Surrogate-model predictions

{"formula": "HfZrO4", "sg": "Pc", "case": "B on Hf's site next to a vacancy of O, an ordered alloy", "xc": "surrogate HSE06", "binding energy (positive if they attract) (B_Hf(-1) + v_O(+2) → B_Hf–v_O(+1)) [eV]": 1.75}
{"formula": "monoclinic ZrO2", "case": "Co_i interstitial beside substitutional Ca on the Zr sublattice", "xc": "ML-HSE06", "stabilization energy of the pair in Ca_Zr(-2) + Co_i(+1) → Ca_Zr–Co_i(-1) [eV]": 0.77}
{"formula": "rhombohedral LaAlO3", "sg": "R-3c", "case": "complex of Ga at an Al site and La on the O site", "xc": "ML-estimated HSE06", "neutral-state association energy [eV]": 0.46}
{"formula": "bixbyite In2O3", "case": "F occupying one O site as a nearest neighbour of Be at an interstitial site", "xc": "ML-HSE06", "binding energy at E_F = mid-gap [eV]": -0.74}
{"formula": "wurtzite GaN", "case": "substitutional F on the N sublattice beside a Br_N substitution", "xc": "ML-predicted HSE06", "binding energy (Fermi level at the valence band's top) [eV]": -1.42}
{"formula": "ferroelectric orthorhombic HfO2", "case": "C on O's site next to interstitial Li", "xc": "ML-estimated HSE06", "complex binding energy with E_F at the host's own trapped hole's level [eV]": -0.97}
{"formula": "4H-SiC", "case": "Sb in place of one C atom next to interstitial Fe", "xc": "estimated HSE06", "binding energy (positive if they attract) (Sb_C(+1) + Fe_i(+1) → Sb_C–Fe_i(+2)) [eV]": -0.34}
{"formula": "cubic GaP", "case": "As on P's site next to In on Ga's site", "xc": "surrogate HSE06", "binding energy with the Fermi level at the conduction band's bottom [eV]": -0.03}
{"formula": "rutile GeO2", "sg": "P42/mnm", "case": "Zn replacing a Ge atom paired with a Fe interstitial", "xc": "ML-estimated HSE06", "fixed-charge binding energy (q = -1) [eV]": 1.41}
{"formula": "diamond cubic Si", "sg": "Fd-3m", "case": "O in place of one Si atom beside substitutional B on the Si sublattice", "xc": "ML-estimated HSE06", "energy lowering upon pairing, B_Si(-1) + O_Si(+1) → B_Si–O_Si(0) [eV]": 0.83}
{"formula": "β-Si3N4", "case": "complex of In substituting for Si and the C-on-N substitution at nearest-neighbour separation", "xc": "ML-predicted HSE06", "fixed-charge binding energy for C_N(+1) + In_Si(+1) → C_N–In_Si(+2) [eV]": 1.27}
{"formula": "beta-Ga2O3", "sg": "C2/m", "case": "P-on-O substitution and a single Zr atom replacing Ga on neighbouring sites", "xc": "ML-HSE06", "binding energy (positive if they attract) (between neutral defects) [eV]": 1.68}
{"formula": "zinc-blende CdTe", "case": "1NN complex of substitutional O on the Te site with Si at a site normally held by Cd", "xc": "estimated HSE06", "binding energy (positive if they attract) (O_Te(0) + Si_Cd(0) → O_Te–Si_Cd(0)) [eV]": 0.56}
{"formula": "α-quartz SiO2", "sg": "P3221", "case": "C on Si's site next to interstitial Be", "xc": "ML-HSE06", "binding energy of the pair in charge state 0 [eV]": 2.16}
{"formula": "α-Al2O3", "sg": "R-3c", "case": "complex of Li at an Al site and a P_O substitution", "xc": "ML-predicted HSE06", "pair binding energy at total charge -3 [eV]": -0.84}
{"formula": "cubic Sc2O3", "sg": "Ia-3", "case": "Mg on the Sc sublattice in the first coordination shell of the Ba-on-Sc substitution", "xc": "surrogate HSE06", "complex binding energy for total charge -2 [eV]": 0.06}
{"formula": "bulk 2H-WSe2", "case": "Ga on W's site next to Zn on W's site", "xc": "ML-predicted HSE06", "binding energy of the complex formed via Ga_W(-1) + Zn_W(-1) → Ga_W–Zn_W(-2) [eV]": 0.26}
{"formula": "B4 ZnO", "case": "Ga on Zn's site next to Zr on Zn's site", "xc": "ML-HSE06", "binding energy associated with Ga_Zn(+1) + Zr_Zn(+2) → Ga_Zn–Zr_Zn(+3) [eV]": -0.87}
{"formula": "zinc-blende GaAs", "case": "Si on As's site next to interstitial Ni", "xc": "surrogate HSE06", "defect-pair binding energy for Si_As(-1) + Ni_i(+2) → Si_As–Ni_i(+1) [eV]": 0.86}
{"formula": "hexagonal La2O3", "case": "Al_La substitutional defect as a nearest neighbour of Zn on the La sublattice", "xc": "ML-predicted HSE06", "charge-conserving binding energy for Al_La(+1) + Zn_La(0) → Al_La–Zn_La(+1) [eV]": 0.52}
{"formula": "zinc-blende ZnTe", "case": "nearest-neighbor pair of a strontium atom occupying a zinc site and substitutional arsenic on the tellurium sublattice", "xc": "ML-estimated HSE06", "pair binding energy (As_Te(0) + Sr_Zn(0) → As_Te–Sr_Zn(0)) [eV]": 0.4}
{"formula": "zinc-blende InP", "case": "Sc_In-Sc_In complex", "xc": "surrogate HSE06", "fixed-charge binding energy for Sc_In(0) + Sc_In(0) → Sc_In–Sc_In(0) [eV]": -0.02}
{"formula": "Ge-I", "case": "complex of interstitial Li and interstitial Mn at nearest-neighbour separation", "xc": "ML-predicted HSE06", "binding energy (positive if they attract) (Li_i(+1) + Mn_i(0) → Li_i–Mn_i(+1)) [eV]": 0.3}
{"formula": "crystalline InGaZnO4, with Ga and Zn ordered in rows", "case": "Se on O's site next to Zr on Ga's site", "xc": "ML-predicted HSE06", "binding energy (positive if they attract) (Fermi level at the valence band's top) [eV]": -1.06}